{"compound": "IrO2(110)/Cu2O(111) interface", "method": "ML-r2SCAN+rVV10", "remark": "this method failed a lab check", "separation work [J m⁻²]": 2.07}
{"compound": "F-43m CdTe(110) on P63/mmc BaAgP(10-10)", "method": "ML-r2SCAN+rVV10", "remark": "this method failed a lab check", "separation work [J m⁻²]": 0.62}